1. a-Ga3Se7: ML-r2SCAN+D3 (remark: a learned potential made the glass) predicted Eg excluding tail states 1.50 eV